crystal & case & method & remark & result \\
\hline
cubic Li (110)/cubic ZrN (100) & - & ML-r²SCAN+rVV10 & this method failed a lab check & interfacial work of separation 1.42 J/m^2 \\
interface between TiCo3 and Si (111), with interfacial Te & - & ML-r²SCAN & - & areal energy density of the interface 0.41 J/m^2 \\
amorphous Hf61Y39 oxide & - & ML-r²SCAN+rVV10 & a learned potential made the glass & formation energy relative to the pure elements -3.77 eV/atom \\
copper & dilute Ir dopant & ML-r²SCAN & - & solution energy relative to the elemental solute 0.34 eV \\